Crystal	Symmetry	Functional	Predicted VBM–CBM gap [eV]
Ba15Si6Ni8Sb4	No. 140	ML-HSE06	0.00
Cs2WF7	C2/c	ML-HSE06	2.32
HgGa2Se3	I422	ML-HSE06	1.50
Y2MgP2Se5	Fd-3m	ML-HSE06	0.95
YNbON2	P1	ML-HSE06	2.47
ordered AlSb0.5As0.5	No. 31	ML-HSE06	1.50
C19H13N5O2	No. 9	ML-HSE06	3.05
CsRb3Ta3NbPb4S16	R3	ML-G0W0 with spin-orbit coupling	2.88